Q: What does ML-r2SCAN give for the (001) surface of MgCdSe2 in P-4m2 (from the bulk band edges)?
A: The ionisation energy is 6.09 eV.

Task: estimate the ML-HSE06 result for the (101) surface of MgCoPdO4 in Imma (from the bulk band edges).
Answer: ionisation energy 4.73 eV

Q: What does ML-HSE06 give for the (100) surface of NbF3 in C2/c (from the bulk band edges)?
A: The ionisation energy is 5.81 eV.

Q: What does ML-r2SCAN give for the (010) surface of Lu2Te4P2SeO15 in P1 (from the bulk band edges)?
A: The ionisation energy is 6.84 eV.

Task: estimate the ML-r²SCAN+rVV10 result for the (001) surface of Fr2ScBr5 in P4/mmm (from the bulk band edges).
Answer: ionisation energy 5.56 eV

Task: estimate the ML-HSE06 result for phosphoryl fluoride(010) in No. 14 (from the bulk band edges).
Answer: ionisation energy 10.45 eV

Q: What does ML-r2SCAN give for BeMgO2(10-14) in No. 166 (from the bulk band edges)?
A: The ionisation energy is 5.83 eV.

Task: estimate the ML-r2SCAN result for ScSb3O9(010) in No. 63 (from the bulk band edges).
Answer: ionisation energy 8.47 eV

Q: What does ML-r2SCAN give for VCa5N5(111) in No. 57 (from the bulk band edges)?
A: The ionisation energy is 2.39 eV.

Q: What does ML-HSE06 give for SnIrTe(001) in No. 14 (from the bulk band edges)?
A: The ionisation energy is 4.92 eV.

Task: estimate the ML-HSE06 result for the (010) surface of Ba2ZrSe4 in P21/m (from the bulk band edges).
Answer: ionisation energy 6.25 eV

Task: estimate the ML-HSE06 result for the (130) surface of RaTi4O9 in Pmmn (from the bulk band edges).
Answer: ionisation energy 7.77 eV

Task: estimate the ML-r²SCAN+U result for NiCa4O5(101) in No. 12 (from the bulk band edges).
Answer: ionisation energy 4.29 eV

Task: estimate the ML-HSE06 result for ordered Mg0.75Zn0.25Te(001) in No. 121 (from the bulk band edges).
Answer: ionisation energy 6.82 eV

Q: What does ML-HSE06 give for ZnHg2MgTe4(102) in No. 121 (from the bulk band edges)?
A: The ionisation energy is 5.65 eV.

Task: estimate the ML-HSE06 result for Bi3BS6(021) in No. 36 (from the bulk band edges).
Answer: ionisation energy 6.05 eV

Q: What does ML-r2SCAN give for NbBi3O7(100) in No. 20 (from the bulk band edges)?
A: The ionisation energy is 4.94 eV.

Q: What does ML-r2SCAN give for Ti2La2Na2GeO10(103) in No. 139 (from the bulk band edges)?
A: The ionisation energy is 5.89 eV.

Q: What does ML-r2SCAN give for the (101) surface of AlRuO4 in I41/a (from the bulk band edges)?
A: The ionisation energy is 6.83 eV.

Task: estimate the ML-r2SCAN result for Sr3O5H4(0001) in No. 164 (from the bulk band edges).
Answer: ionisation energy 4.46 eV

Q: What does ML-HSE06 give for GaCdAgS3(010) in No. 7 (from the bulk band edges)?
A: The ionisation energy is 6.45 eV.

Q: What does ML-HSE06 give for Sn3HfO8(112) in No. 2 (from the bulk band edges)?
A: The ionisation energy is 8.71 eV.

Task: estimate the ML-r2SCAN result for YAgF4(210) in No. 62 (from the bulk band edges).
Answer: ionisation energy 6.51 eV

Q: What does ML-HSE06 give for ZnLa2SrO5(112) in No. 140 (from the bulk band edges)?
A: The ionisation energy is 5.52 eV.

Q: What does ML-r2SCAN give for Ge2SiO6(110) in No. 15 (from the bulk band edges)?
A: The ionisation energy is 8.20 eV.

Task: estimate the ML-r2SCAN result for zinc oxide(110) in No. 225 (from the bulk band edges).
Answer: ionisation energy 5.69 eV

Task: estimate the ML-r2SCAN result for germanium dioxide(201) in No. 205 (from the bulk band edges).
Answer: ionisation energy 8.29 eV

Task: estimate the ML-HSE06 result for Ac2I2BrClF2(11-20) in No. 160 (from the bulk band edges).
Answer: ionisation energy 6.85 eV

Task: estimate the ML-HSE06 result for the (01-12) surface of CaSc2Se4 in R-3m (from the bulk band edges).
Answer: ionisation energy 5.65 eV

Q: What does ML-HSE06 give for the (10-11) surface of Li6O2(O2) in P-3m1 (from the bulk band edges)?
A: The ionisation energy is 4.40 eV.

Task: estimate the ML-HSE06 result for AlZn2AgTe4(001) in No. 121 (from the bulk band edges).
Answer: ionisation energy 5.47 eV

Task: estimate the ML-r2SCAN result for the (101) surface of Y2SO6 in I41/acd (from the bulk band edges).
Answer: ionisation energy 6.86 eV